Neural-network predictions for possibly hypothetical materials

ML-r2SCAN predicts that Ni8Ge2B3 [Pmmn] has an elastic constant (C66) of 110.2 GPa. ML-r2SCAN predicts that In2Ir5Pt [Pbam] has a highest plasma frequency of 4.54 eV. ML-r2SCAN+rVV10 gives Mg2Nb2O7 [Fd-3m] an estimated least direct gap of 2.54 eV. ML-r2SCAN predicts that Y6PdZn5 [Cmmm] has an interband ε2 (1.5 eV) of 17.2.